Neural-network predictions for possibly hypothetical materials (not calculations):

ML-HSE run on Ti3AlCu3YO12 [R-3, No. 148] finished: estimated band gap = 3.4 eV
ML-HSE run on Zr2H8I3NSn [P-6] finished: estimated band gap = 1.7 eV
ML-HSE run on Ir4CoSr [I4/mmm, No. 139] finished: estimated band gap = 0.0 eV
ML-HSE run on Ca6Se2SBr6 [P-3m1] finished: estimated band gap = 4.2 eV
ML-HSE run on BiCaF5 [C2/c, No. 15] finished: estimated band gap = 6.0 eV
ML-HSE run on Pt2Ti4B9 [P3m1, No. 156] finished: estimated band gap = 0.0 eV
ML-HSE run on Ru3TcRb12F26 [C2/m, No. 12] finished: estimated band gap = 2.3 eV
ML-HSE run on Li2Ra(O2)2 [C2/c] finished: estimated band gap = 4.6 eV
an ML model of an optimally tuned hybrid run on TiCs2P2 [Ibam, No. 72] finished: estimated band gap = 1.4 eV
an ML model of an optimally tuned hybrid with spin-orbit coupling run on Ti2SrMgO6 [I4mm, No. 107] finished: estimated band gap = 4.0 eV
ML-HSE run on ScLaTe3 [P42mc, No. 105] finished: estimated band gap = 0.3 eV
ML-HSE run on La2BiAl2Cs [I-4m2, No. 119] finished: estimated band gap = 0.0 eV
ML-DD-r²SCANH with spin-orbit coupling run on MoVNaO6 [Cm, No. 8] finished: estimated band gap = 4.8 eV
ML-DD-r²SCANH with spin-orbit coupling run on Cd2BeO3 [Pmmn, No. 59] finished: estimated band gap = 2.5 eV
ML-HSE run on KMg3H2P3O12 [C2/c, No. 15] finished: estimated band gap = 7.5 eV
ML-HSE run on EuAl3AmO7 [Cmm2] finished: estimated band gap = 0.2 eV
ML-HSE run on Ti7Ge3Pd3N8 [C2/m, No. 12] finished: estimated band gap = 0.0 eV
ML-HSE run on W2Sc2MgBa5O15 [R-3m, No. 166] finished: estimated band gap = 4.1 eV
ML-HSE run on AgCuIn2S4 [I-42m] finished: estimated band gap = 1.1 eV
ML-HSE run on Co6PdAu5 [Immm] finished: estimated band gap = 0.0 eV
ML-G0W0 with spin-orbit coupling run on C14H15N5S [P-1, No. 2] finished: estimated band gap = 4.5 eV
ML-HSE run on Mn2BaSb2 [I4/mmm, No. 139] finished: estimated band gap = 0.8 eV
ML-HSE run on B10H12N2O [P-1, No. 2] finished: estimated band gap = 5.2 eV
ML-HSE run on Na2AgPbCl6 [R3] finished: estimated band gap = 0.4 eV
ML-HSE run on Au3Bi3NbBa2F29 [Imma, No. 74] finished: estimated band gap = 3.0 eV
ML-DD-r²SCANH with spin-orbit coupling run on ReK2N3 [Cmcm, No. 63] finished: estimated band gap = 2.1 eV
ML-DD-RSH-CAM with spin-orbit coupling run on ZrK2Te3 [C2/m, No. 12] finished: estimated band gap = 1.6 eV
ML-HSE run on InCuCl4 [Pna21, No. 33] finished: estimated band gap = 2.7 eV
ML-HSE run on InAsO4 [Pbcn] finished: estimated band gap = 3.3 eV
ML-HSE run on K16RbSi15O48 [P1] finished: estimated band gap = 2.9 eV
ML-HSE run on magnesium pyrovanadate [C2, No. 5] finished: estimated band gap = 4.5 eV
ML-HSE run on ZnCsSbTe3 [Cmcm, No. 63] finished: estimated band gap = 0.6 eV